Estimates, from a fitted model

# ML-estimated second-order elastic constant C44 [GPa]; ML-estimated modulus of compression [GPa]; ML-estimated Debye temperature [K]
Mo₀.₉₅Si₀.₀₅Te₂: 21.9, 38.3, 197
RbMg2FePd2S8: 15.0, 37.6, 254
Mo5AlB2 (space group I4/mcm): 159, 263, 505
Eu3Se4Os2InCl9: 14.0, 33.3, 168
Fe₀.₄₃Ni₀.₅₇ (space group Fm3̄m, no. 225): 122, 170, 420
RbBaSbFeF₁₁: 14.4, 30.6, 247
Co₃Sc₁₀B₂Ge₆: 72, 110, 437
Ti0.92Al0.08: 59, 104, 415
Pd0.75Cu0.25: 84, 177, 289
Rb₇W₂Br₁₅: 6.2, 11.8, 119
MgN: 73, 106, 710
PdY: 33.5, 92, 244
Mg₀.₉₉₄₃Mo₀.₀₀₅₇S: 59, 77, 552
Al₂Ti₂O₇: 81, 155, 680
Mo₃Sb₅.₃Te₁.₇: 76, 111, 288
CrV₀.₁Co₀.₉Ni: 135, 191, 490
KNaSeO₄: 16.9, 31.3, 321
NdMn₄As₂: 55, 79, 315
Pt₀.₁Ru₀.₉: 175, 312, 494
Fe0.37Mn0.63: 113, 124, 437
La₁.₈₈In₀.₁₂Ti₂O₇: 63, 152, 473
ErNi₂SnO₂: 33.5, 128, 312
Ga₀.₀₁Sn₀.₉₉: 23.2, 51, 199
ZrC₀.₄₇O₀.₄₇: 114, 214, 557